Machine-learning estimates, not calculations

ML-r2SCAN+rVV10 predicts that the tantalum nitride (101̄0) (P6̄2m)/aluminum(111) interface has a work of separation of 3.3 J/m². ML-r2SCAN+rVV10 gives R-3m MgAl2Se4(0001) on R-3m Ba3Nb2O8(0001) a work of separation of 0.2 J/m².